Machine-learning estimates, not calculations

orthorhombic Ir2Si (100)/cubic CaO (100) interface by ML-r²SCAN+rVV10 (remark: this method failed a lab check: work of separation) -> work per unit area to separate the interface into two free surfaces 1.7 J/m^2
Fd-3m ZnGa2O4(100) on I4/mmm K2UO4(001) by ML-r²SCAN+rVV10 -> work per unit area to separate the interface into two free surfaces 1 J/m^2
Ce(001) on HfSi(111) (FeB structure) by ML-r²SCAN+rVV10 (remark: this method has passed no lab check, and failed one on pairs that react) -> reversible work per unit area to separate the interface into two free surfaces 2.7 J/m^2
TiSi2 (010) (Cmcm)/trigonal Ac2O3 (0001) interface by ML-r²SCAN+rVV10 (remark: this method failed a lab check: work of separation) -> work per unit area to separate the interface into two free surfaces 1.7 J/m^2
orthorhombic PtSi (011)/hexagonal Ru (10-10) interface by ML-r²SCAN+rVV10 -> work per unit area to separate the interface into two free surfaces 3.8 J/m^2
TiN (001)–MoSi2 (110) interface by ML-r²SCAN+rVV10 (remark: this method has passed no lab check, and failed one on pairs that react) -> reversible work per unit area to separate the interface into two free surfaces 2 J/m^2
rhombohedral MoS2 (0001)/orthorhombic Zn2PN3 (100) interface by ML-r²SCAN+rVV10 -> work per unit area to separate the interface into two free surfaces 0.4 J/m^2
cubic AlAs (110)/orthorhombic BaCl2 (100) interface by ML-r²SCAN+rVV10 -> work per unit area to separate the interface into two free surfaces 0.6 J/m^2